Neither calculated nor measured, every value below is a machine-learned model's estimate of what the named method would find. Some random noise has been added.

We report the ML-predicted HSE06 defect binding energy (pair and separate parts all uncharged, positive means bound) for interstitial Cr as a nearest neighbour of an extra Ta atom between lattice sites in SiGe, ordered as zinc blende (the real alloy is random) as 0.8 eV.
Within ML-predicted HSE06, the pair binding energy for a defect pair in germanium with a single Sb atom replacing Ge next to interstitial Ta (remark: all defects neutral) comes to 0.5 eV.
Based on ML-predicted HSE06, the cluster binding energy (isolated neutral vacancy and dopants minus the neutral cluster) for a monovacancy with one In and three Al substituted in its first shell in silicon is estimated at about 4.8 eV.
Estimated binding energy (energy released when two neutral defects form a neutral pair) for the Y_Ge substitutional defect immediately neighbouring one Mn atom in place of a host Ge atom in Ge (ML-predicted HSE06): 1.8 eV.
In ML-predicted HSE06, the binding energy (drop in energy from two distant neutral defects to one neutral pair) associated with silicon containing interstitial Cr and one Nb atom in an interstitial position as nearest neighbours is 0.76 eV.
The ML-predicted HSE06 data give the trap binding energy (last interstitial only, all species neutral, positive if trapped) for one vanadium atom in an interstitial position attached to a complex of one vacancy and three B on adjoining lattice sites in Si (Fd-3m) as 3.92 eV.
System: Br occupying one Ge site next to substitutional N in germanium; functional: ML-predicted HSE06; binding energy (neutral pair relative to its separate neutral parts, positive if bound): about 2.4 eV.
The ML-predicted HSE06 result for the total binding energy of the Sn3SV complex in Ge (remark: all defects neutral) is 3.74 eV.
For the attachment energy (one extra neutral interstitial joining a neutral cluster, positive if bound) of a single H interstitial attached to the dopant-decorated vacancy Mg3V in germanium, ML-predicted HSE06 yields about 2.0 eV.
Using ML-predicted HSE06, we find that the interstitial trapping energy (energy before capture minus energy after, neutral charge states throughout) for a cluster of one Sb substituted next to a vacancy in Ge after capturing an interstitial Nb atom is 2.7 eV.
For an interstitial Ti atom bound to the vacancy-centred Te2V cluster in Ge, the ML-predicted HSE06 sequential binding energy (energy with which the preformed neutral cluster holds one further neutral interstitial) is 2.55 eV.
[ML-predicted HSE06] The neutral-pair binding energy (positive when the pair is more stable than its separate neutral parts) for SiGe, ordered as zinc blende (the real alloy is random) containing substitutional Re on the Ge site and the Co_Ge substitutional defect as nearest neighbours is about 0.10 eV.
The ML-predicted HSE06 prediction for the complex binding energy (sum of the two neutral formation energies minus that of the neutral pair) of an interstitial Ni atom immediately neighbouring the Sr-on-Ge substitution in SiGe is 2.4 eV.
If ML-predicted HSE06 is used for B at an interstitial site attached to the Sn4V cluster in germanium (remark: all defects neutral), the resulting incremental interstitial binding energy is 4.3 eV.
